Machine-learning estimates for real and hypothetical materials.

[ML-r²SCAN] crystalline RuW/SiO₂ interface (remark: a learned potential made the glass): unrelaxed W_sep = 1.52 J/m2
[ML-r²SCAN] CuCo on amorphous ZrO2 (remark: a learned potential made the glass): unrelaxed W_sep = 1.36 J/m2
[ML-r²SCAN] CoMg/ZrO₂ interface, with 4.5 interfacial O atoms per nm² (remark: a learned potential made the glass): unrelaxed W_sep = 3.42 J/m2
[ML-r²SCAN] NiPd/HfO₂ interface, with 7 interfacial O atoms per nm² (remark: a learned potential made the glass): unrelaxed W_sep = 2.37 J/m2
[ML-r²SCAN] crystalline CrN on amorphous HfSiO4 with 2 O/nm² between them (remark: a learned potential made the glass): unrelaxed W_sep = 1.82 J/m2
[ML-r²SCAN] largely disordered La₃Ru/HfO₂ interface, with 2 interfacial O atoms per nm² (remark: a learned potential made the glass): unrelaxed W_sep = 3.67 J/m2
[ML-r²SCAN] crystalline Ti₃CN₄/ZrO₂ interface (remark: a learned potential made the glass): unrelaxed W_sep = 2.16 J/m2
[ML-r²SCAN] ScHf/HfO₂ interface (remark: a learned potential made the glass): unrelaxed W_sep = 4.02 J/m2